an ML model of a dielectric-dependent hybrid with spin–orbit coupling gives the interface of Sr₀.₅Pb₀.₅TiO₃ with Sr₀.₅Pb₀.₅Sn₀.₂₅Ti₀.₇₅O₃ on Na₀.₅Ag₀.₅NbO₃(001) (remark: this method failed a lab check) a valence band offset of the first layer with respect to the second layer of 0.18 eV.
an ML model of a dielectric-dependent hybrid with spin–orbit coupling gives β-Al1.25In0.25Ga0.5O3/β-Al0.75Ga1.25O3 on β-AlScO3(010) (remark: this method failed a lab check) a valence band offset of the first layer with respect to the second layer of -0.14 eV.
an ML model of a dielectric-dependent hybrid with spin–orbit coupling predicts that the interface of SrZr₀.₂₅Sn₀.₇₅O₃ with SrZr₀.₂₅Hf₀.₇₅O₃ on LaSc₀.₇₅In₀.₂₅O₃(001) (remark: this method failed a lab check) has a valence band offset of the first layer with respect to the second layer of -0.07 eV.
an ML model of a dielectric-dependent hybrid with spin–orbit coupling gives KNbO3/AgTaO3 on CaZrO3(001) (remark: this method failed a lab check) a valence band offset of the first layer with respect to the second layer of -0.40 eV.
an ML model of a dielectric-dependent hybrid with spin–orbit coupling gives the interface of La₀.₅Bi₀.₅Sc₀.₅Y₀.₅O₃ with SrHfO₃ on YInO₃(001) (remark: this method failed a lab check) a valence band offset of the first layer with respect to the second layer of 1.20 eV.
an ML model of a dielectric-dependent hybrid with spin–orbit coupling gives the interface of La₀.₅Bi₀.₅AlO₃ with Na₀.₅Ag₀.₅TaO₃ on PbZr₀.₂₅Ti₀.₇₅O₃(001) (remark: this method failed a lab check) a valence band offset of the first layer with respect to the second layer of -0.23 eV.
an ML model of a dielectric-dependent hybrid with spin–orbit coupling gives the interface of PbZr₀.₇₅Sn₀.₂₅O₃ with SrSnO₃ on LaInO₃(001) (remark: this method failed a lab check) a valence band offset of the first layer with respect to the second layer of 1.19 eV.
an ML model of a dielectric-dependent hybrid with spin–orbit coupling predicts that β-Al0.5In0.5GaO3/β-Al1.5In0.5O3 on β-Ga2O3(010) (remark: this method failed a lab check) has a valence band offset of the first layer with respect to the second layer of 0.45 eV.
an ML model of a dielectric-dependent hybrid with spin–orbit coupling predicts that the interface of SrSnO₃ with Ba₀.₅Pb₀.₅HfO₃ on K₀.₅Ag₀.₅TaO₃(001) (remark: this method failed a lab check) has a valence band offset of the first layer with respect to the second layer of -1.24 eV.
an ML model of a dielectric-dependent hybrid with spin–orbit coupling predicts that the interface of β-Ga₂O₃ with β-Al₁.₂₅In₀.₅Ga₀.₂₅O₃ on β-AlGaO₃(010) (remark: this method failed a lab check) has a valence band offset of the first layer with respect to the second layer of 0.09 eV.
an ML model of a dielectric-dependent hybrid with spin–orbit coupling predicts that the interface of LaInO₃ with KTaO₃ on SrTiO₃(001) (remark: this method failed a lab check) has a valence band offset of the first layer with respect to the second layer of 0.45 eV.
an ML model of a dielectric-dependent hybrid with spin–orbit coupling predicts that the interface of NaNbO₃ with LaGa₀.₂₅Sc₀.₇₅O₃ on CaZrO₃(001) (remark: this method failed a lab check) has a valence band offset of the first layer with respect to the second layer of 0.16 eV.
an ML model of a dielectric-dependent hybrid with spin–orbit coupling predicts that β-AlIn0.25Ga0.75O3/β-Al0.25In0.5Ga1.25O3 on β-Al0.75In0.5Ga0.75O3(001) (remark: this method failed a lab check) has a valence band offset of the first layer with respect to the second layer of -0.25 eV.
an ML model of a dielectric-dependent hybrid with spin–orbit coupling gives β-Ga2O3/β-AlIn0.25Ga0.75O3 on β-Al0.25Ga1.75O3(010) (remark: this method failed a lab check) a valence band offset of the first layer with respect to the second layer of 0.07 eV.
an ML model of a dielectric-dependent hybrid with spin–orbit coupling predicts that the interface of Ba₀.₅Pb₀.₅ZrO₃ with LaGa₀.₇₅Sc₀.₂₅O₃ on PrScO₃(001) (remark: this method failed a lab check) has a valence band offset of the first layer with respect to the second layer of 0.61 eV.
an ML model of a dielectric-dependent hybrid with spin–orbit coupling predicts that the interface of β-AlGaO₃ with β-Al₀.₅In₀.₅GaO₃ on β-AlGaO₃(001) (remark: this method failed a lab check) has a valence band offset of the first layer with respect to the second layer of -0.46 eV.
an ML model of a dielectric-dependent hybrid with spin–orbit coupling gives the interface of KTa₀.₂₅Nb₀.₇₅O₃ with BiGa₀.₂₅Sc₀.₇₅O₃ on CaHfO₃(001) (remark: this method failed a lab check) a valence band offset of the first layer with respect to the second layer of -0.74 eV.
an ML model of a dielectric-dependent hybrid with spin–orbit coupling gives the interface of BaTiO₃ with YSc₀.₂₅In₀.₇₅O₃ on BaTiO₃(001) (remark: this method failed a lab check) a valence band offset of the first layer with respect to the second layer of 0.30 eV.
an ML model of a dielectric-dependent hybrid with spin–orbit coupling gives the interface of Sr₀.₅Pb₀.₅Hf₀.₂₅Ti₀.₇₅O₃ with Ba₀.₅Pb₀.₅SnO₃ on SrHf₀.₅Ge₀.₅O₃(001) (remark: this method failed a lab check) a valence band offset of the first layer with respect to the second layer of 0.88 eV.
an ML model of a dielectric-dependent hybrid with spin–orbit coupling gives the interface of BaHf₀.₇₅Ti₀.₂₅O₃ with Sr₀.₅Pb₀.₅SnO₃ on K₀.₅Ag₀.₅Ta₀.₇₅Sb₀.₂₅O₃(001) (remark: this method failed a lab check) a valence band offset of the first layer with respect to the second layer of -0.70 eV.
an ML model of a dielectric-dependent hybrid with spin–orbit coupling gives the interface of β-Al₁.₂₅In₀.₂₅Ga₀.₅O₃ with β-(Al₀.₃₇₅Ga₀.₆₂₅)₂O₃ on β-Al₀.₅Ga₁.₅O₃(001) (remark: this method failed a lab check) a valence band offset of the first layer with respect to the second layer of -0.13 eV.
an ML model of a dielectric-dependent hybrid with spin–orbit coupling gives β-Al0.75Ga1.25O3/β-Al1.25Ga0.75O3 on β-Al0.25Ga1.75O3(010) (remark: this method failed a lab check) a valence band offset of the first layer with respect to the second layer of 0.09 eV.
an ML model of a dielectric-dependent hybrid with spin–orbit coupling predicts that the interface of SrZr₀.₂₅Hf₀.₇₅O₃ with BaTiO₃ on GdScO₃(001) (remark: this method failed a lab check) has a valence band offset of the first layer with respect to the second layer of -0.81 eV.
an ML model of a dielectric-dependent hybrid with spin–orbit coupling gives the interface of β-(Al₀.₇₅Ga₀.₂₅)₂O₃ with β-Ga₂O₃ on β-Al₀.₂₅In₀.₂₅Ga₁.₅O₃(010) (remark: this method failed a lab check) a valence band offset of the first layer with respect to the second layer of -0.14 eV.